Approximate values: calculated results with some random noise added.

We consider ZnO(0001) covered by ScIn$_{3}$ (remark: this method failed its lab check), for which the approximate r2SCAN with HSE06 band edges Schottky barrier Φ$_{p}$ is about 2.4 eV.
For reference, the approximate DFT (r2SCAN) segregation energy at the most favourable site for S in the Au matrix (T = 600 K) is about -0.76 eV.
Entry for Mn replacing Ga or In at the interface of In$_{0.25}$Ga$_{0.75}$N grown on GaN(0001) (2.85×10¹⁴ per cm²) (remark: a nearly equal site gives another shift): approximate hybrid DFT (HSE06) segregation energy from bulk In$_{0.25}$Ga$_{0.75}$N = 0.00 eV.
With approximate DFT (r2SCAN), the ΔE$_{m}$ for 3D migration for vacancy-mediated platinum diffusion on the copper sublattice in Cu is about 1.10 eV.
The approximate PBE0 result for the E(+/0) - E$_{VBM}$ of Mg on Hf's site in monoclinic HfO2 (P21/c) (remark: the host may rearrange around Mg_Hf(+1)) is 1.1 eV.
If you need the migration barrier ΔE$_{m}$ in all three dimensions (upper limit) for In migration by the interstitial mechanism in Al2O3 (C2/m, θ-phase, charge +3) (remark: The r2SCAN search in the smaller supercell gave a path whose top lies 0.5 eV above this path's highest saddle in that same cell; In r2SCAN a form with the displaced host atom further from the guest, or the host further rearranged, lies up to 0.5 eV below the lowest compact form; The r2SCAN search in 100 sites also met a path whose top is at only about 0.8 eV), approximate DFT (r2SCAN) gives 2.03 eV.
Within the approximate hybrid DFT (HSE06) approximation, the binding energy of the complex for Ge$_{\mathrm{Si}}^{0}$ + In$_{\mathrm{Si}}^{-}$ ⇌ (Ge$_{\mathrm{Si}}$–In$_{\mathrm{Si}}$)$^{-}$ (isolated defects minus complex) for the Ge$_{\mathrm{Si}}$–In$_{\mathrm{Si}}$ pair in Si takes the value 0.51 eV.
At the approximate DFT (r2SCAN) level, the energy of the highest-lying transition state in which the impurity atom moves for vacancy-mediated ruthenium diffusion on the nickel sublattice in orthorhombic NiSi (Pnma) is 3.52 eV.
